Machine-learning estimates, not calculations

{"compound": "orthorhombic CaAg(010)/tetragonal Ta₂Ni(101)", "method": "ML-r2SCAN+rVV10", "separation work [J m⁻²]": 2.3}
{"compound": "tetragonal GeO₂(110)/zinc-blende BN(110)", "method": "ML-r2SCAN+rVV10", "separation work [J m⁻²]": 0.3}
{"compound": "hexagonal PtSb(10-10)/tetragonal Hf₂Si(211)", "method": "ML-r2SCAN+rVV10", "separation work [J m⁻²]": 2.5}
{"compound": "L12-ordered CuAu₃(100)/cubic YSe(100)", "method": "ML-r2SCAN+rVV10", "separation work [J m⁻²]": 2.1}
{"compound": "Ga(010)/HfN(001) (rock salt structure) interface", "method": "ML-r2SCAN+rVV10", "remark": "this method has passed no lab check, and failed one on pairs that react", "ideal work of separation (W_sep) [J m⁻²]": 2.1}
{"compound": "Pt(111)/BeAl₂O₄(101) (olivine structure) interface", "method": "ML-r2SCAN+rVV10", "remark": "this method failed a lab check: a work of adhesion's change between two substrates", "ideal work of separation (W_sep) [J m⁻²]": 1.4}
{"compound": "monoclinic As₂Te₃(001)/hexagonal SrIn₂P₂(0001)", "method": "ML-r2SCAN+rVV10", "separation work [J m⁻²]": 1}
{"compound": "bcc Cr(100)/PbFCl-type LaSF(001)", "method": "ML-r2SCAN+rVV10", "remark": "this method failed a lab check: work of separation", "separation work [J m⁻²]": 1.4}
{"compound": "CrB-type TaB(010)/orthorhombic Nb₂C(100)", "method": "ML-r2SCAN+rVV10", "separation work [J m⁻²]": 5.5}
{"compound": "tetragonal TaMoN(001)/ferroelectric orthorhombic HfO₂(110)", "method": "ML-r2SCAN+rVV10", "remark": "this method failed a lab check: work of separation", "separation work [J m⁻²]": 1.7}
{"compound": "Pa-3 PdAs2(100) on Fm-3m HoTe(100)", "method": "ML-r2SCAN+rVV10", "separation work [J m⁻²]": 1.6}
{"compound": "P6222 NbGe2(10-10) on P-1 HfZrO4(101) [baddeleyite (-101)]", "method": "ML-r2SCAN+rVV10", "remark": "this method failed a lab check: work of separation", "separation work [J m⁻²]": 1.8}
{"compound": "orthorhombic Ir₂Si(010)/rhombohedral NdAlO₃(10-14)", "method": "ML-r2SCAN+rVV10", "remark": "this method failed a lab check: work of separation", "separation work [J m⁻²]": 1.7}
{"compound": "Ca(001)/HfSi₂(101) (C49 structure) interface", "method": "ML-r2SCAN+rVV10", "remark": "this method has passed no lab check, and failed one on pairs that react", "ideal work of separation (W_sep) [J m⁻²]": 1.9}
{"compound": "rhombohedral IrF₃(10-14)/monoclinic ScTaO₄(110)", "method": "ML-r2SCAN+rVV10", "separation work [J m⁻²]": 2.7}
{"compound": "cubic AcH₂(111)/hexagonal SrPd₅(0001)", "method": "ML-r2SCAN+rVV10", "separation work [J m⁻²]": 3.2}